Within ML-r²SCAN+rVV10 with HSE06 band edges, the Au(100)/CaGa4O7(100) contact (remark: this method failed a lab check) is found to have a hole injection barrier of 2.32 eV.
Within ML-r²SCAN+rVV10 with HSE06 band edges, the HfSi2(010)/TlF3(010) contact (remark: this method failed a lab check) is found to have a hole injection barrier of 3.90 eV.
Within ML-r²SCAN+rVV10 with HSE06 band edges, the Ti3InN(100)/Y2Ti2O7(110) contact (remark: this method failed a lab check) is found to have a hole injection barrier of 3.91 eV.
Immm Nb3B4(001) on R-3 SbI3(10-11) was studied in ML-r²SCAN+rVV10 with HSE06 band edges (remark: this method failed a lab check), where its hole injection barrier equals 1.47 eV.
Within ML-r²SCAN+rVV10 with HSE06 band edges, the Pt(100)/WSe2(0001) contact (remark: this method failed a lab check) is found to have a hole injection barrier of 0.58 eV.
the AuSn(10-11)/CaO(100) contact, fit 2 was studied in ML-r²SCAN+rVV10 with HSE06 band edges (remark: this method failed a lab check), where its hole injection barrier equals 2.67 eV.
Within ML-r²SCAN+rVV10 with HSE06 band edges, the hexagonal La(0001)/YOF(0001) contact (remark: this method failed a lab check) is found to have a hole injection barrier of 5.30 eV.
the NiB(111)/MgO(100) contact was studied in ML-r²SCAN+rVV10 with HSE06 band edges (remark: this method failed a lab check), where its hole injection barrier equals 3.00 eV.
Pm-3m LuPd(100) on Pm-3m BaZrO3(100) was studied in ML-r²SCAN+rVV10 with HSE06 band edges (remark: this method failed a lab check), where its hole injection barrier equals 4.32 eV.
Within ML-r²SCAN+rVV10 with HSE06 band edges, the VB2(10-11)/YVO4(100) contact (remark: this method failed a lab check) is found to have a hole injection barrier of 3.97 eV.
Within ML-r²SCAN+rVV10 with HSE06 band edges, the Rh(111)/PbS(100) contact (remark: this method failed a lab check) is found to have a hole injection barrier of 0.51 eV.
the WC(10-10)/ZnSe(110) contact was studied in ML-r²SCAN+rVV10 with HSE06 band edges (remark: this method failed a lab check), where its hole injection barrier equals 1.66 eV.
the Pb(110)/PrSF(001) contact was studied in ML-r²SCAN+rVV10 with HSE06 band edges (remark: this method failed a lab check; 4f levels left out), where its hole injection barrier equals 2.27 eV.
Within ML-r²SCAN+rVV10 with HSE06 band edges, the NbAs(101)/Cu2ZnSiS4(010) contact (remark: this method failed a lab check) is found to have a hole injection barrier of 1.28 eV.
Pnma IrGe(001) on P42/mnm TiO2(100) was studied in ML-r²SCAN+rVV10 with HSE06 band edges (remark: this method failed a lab check), where its hole injection barrier equals 2.90 eV.
Within ML-r²SCAN+rVV10 with HSE06 band edges, the TiH2(101)/In6S7(101) contact (remark: this method failed a lab check) is found to have a hole injection barrier of 0.62 eV.
the HoTl(111)/CaIr2P2(10-10) contact was studied in ML-r²SCAN+rVV10 with HSE06 band edges (remark: this method failed a lab check; 4f levels left out), where its hole injection barrier equals 0.23 eV.
Within ML-r²SCAN+rVV10 with HSE06 band edges, Im-3m Nb(110) on I4/mmm Ca4P2O(101) (remark: this method failed a lab check) is found to have a hole injection barrier of 1.91 eV.
Within ML-r²SCAN+rVV10 with HSE06 band edges, the Cu(110)/rhombohedral CuAlO2(01-12) contact (remark: this method failed a lab check) is found to have a hole injection barrier of 2.03 eV.
the Ca(100)/CaZn2P2(0001) contact was studied in ML-r²SCAN+rVV10 with HSE06 band edges (remark: this method failed a lab check), where its hole injection barrier equals 0.90 eV.
Within ML-r²SCAN+rVV10 with HSE06 band edges, the Fe(110)/Bi2Te3(0001) contact (remark: this method failed a lab check) is found to have a hole injection barrier of 0.93 eV.
Within ML-r²SCAN+rVV10 with HSE06 band edges, the NbB2(11-20)/LaYO3(001) contact (remark: this method failed a lab check) is found to have a hole injection barrier of 3.65 eV.
Within ML-r²SCAN+rVV10 with HSE06 band edges, Fm-3m Pt(111) on Pnma Sb2S3(100) (remark: this method failed a lab check) is found to have a hole injection barrier of 0.91 eV.
Within ML-r²SCAN+rVV10 with HSE06 band edges, Pm-3m HoTl(111) on C2/c SrSiO3(11-1) (remark: this method failed a lab check; 4f levels left out) is found to have a hole injection barrier of 5.60 eV.
the Nb3B4(101)/MgO(100) contact was studied in ML-r²SCAN+rVV10 with HSE06 band edges (remark: this method failed a lab check), where its hole injection barrier equals 4.04 eV.
P-3m1 NiTe2(0001) on Ama2 Sr2GeSe4(010), fit 3 was studied in ML-r²SCAN+rVV10 with HSE06 band edges (remark: this method failed a lab check), where its hole injection barrier equals 0.80 eV.
the TiRe(100)/SrY2O4(101) contact was studied in ML-r²SCAN+rVV10 with HSE06 band edges (remark: this method failed a lab check), where its hole injection barrier equals 4.06 eV.
Within ML-r²SCAN+rVV10 with HSE06 band edges, the Mo(110)/AlN(0001)A contact, fit 2 (remark: this method failed a lab check) is found to have a hole injection barrier of 2.87 eV.
Within ML-r²SCAN+rVV10 with HSE06 band edges, the SrNb4O6(001)/Li3Sb(100) contact (remark: this method failed a lab check) is found to have a hole injection barrier of 0.05 eV.
the TiGe2(001)/AlGaAs2(100) [zincblende (110)] contact was studied in ML-r²SCAN+rVV10 with HSE06 band edges (remark: this method failed a lab check), where its hole injection barrier equals 0.78 eV.
Within ML-r²SCAN+rVV10 with HSE06 band edges, the V(110)/SnO(001) contact (remark: this method failed a lab check) is found to have a hole injection barrier of 0.41 eV.
Within ML-r²SCAN+rVV10 with HSE06 band edges, the Cu(110)/K2SiF6(111) contact (remark: this method failed a lab check) is found to have a hole injection barrier of 6.31 eV.